Machine-learning estimates, not calculations

{"compound": "Al2O3", "system": "-2 state of Al-site Nb with an adjacent Al vacancy, corundum", "method": "estimated r2SCAN", "energy barrier for diffusion (excluding formation) [eV]": 2.63}
{"compound": "polar orthorhombic HfO2", "system": "Nb_Hf substitution paired with a H atom at an interstitial site", "method": "estimated HSE06", "binding energy (positive if they attract) (Fermi level at mid-gap) [eV]": -0.06}